Estimated by a model fitted to DFT

Zr$_5$Ge$_3$(0001) [P6$_3$/mcm] covered by Pt(111) [Fm-3m] / estimated r2SCAN+rVV10 / interfacial work of separation 4.9 J/m²
Cu$_2$SnTe$_3$(121) [Imm2] covered by Ta$_5$Si$_3$(101) [I4/mcm] / estimated r2SCAN+rVV10 / interfacial work of separation 2.61 J/m²
GaSb(110) [F-43m] covered by GaN(110) [F-43m] / estimated r2SCAN+rVV10 / interfacial work of separation 1.15 J/m²
GeSe(001) [Pnma] covered by VIr$_3$(100) [Pm-3m] / estimated r2SCAN+rVV10 (remark: this method failed a lab check: work of separation) / interfacial work of separation 3.01 J/m²
CaCd$_2$As$_2$(0001) [P-3m1] covered by Bi$_2$Te$_2$S(0001) [R-3m] / estimated r2SCAN+rVV10 / interfacial work of separation 0.5 J/m²
CuI(100) [F-43m] covered by MnBi(10-10) [P6$_3$/mmc] / estimated r2SCAN+rVV10 (remark: this method failed a lab check: work of separation) / interfacial work of separation 0.86 J/m²
CuPd(110)/NiSi$_2$(111) (fluorite type) interface / estimated r2SCAN+rVV10 (remark: this method has passed no lab check, and failed one on pairs that react) / interfacial work of separation 3.5 J/m²
RhF$_3$(01-12) [R-3c] covered by YIr$_2$(110) [Fd-3m] / estimated r2SCAN+rVV10 (remark: this method failed a lab check: work of separation) / interfacial work of separation 3.35 J/m²